Estimates from a network trained on simulations for real and hypothetical materials (not first-principles results).

When AgHf₂Se₄ (#13) is calculated with ML-r2SCAN+rVV10, the predicted Eg is 0.0 eV.
When ScPd₅ (#129) is calculated with ML-r2SCAN, the predicted Eg is 0.0 eV.
We ran ML-PBEsol with spin–orbit coupling on A15 Nb₃Bi and found that its bulk resistivity at room temperature is 81 micro-ohm cm.
We ran ML-r2SCAN+rVV10 on amorphous Ge49As14Se37 (remark: a learned potential made the glass) and found that its per-atom formation energy is 0.0 eV atom⁻¹.